ML estimates for materials that may not exist.

Crystal	Symmetry	Theory	Elastic constant (C66) [GPa]
BaLu8O14	Pbam	ML-r2SCAN meta-GGA	67.3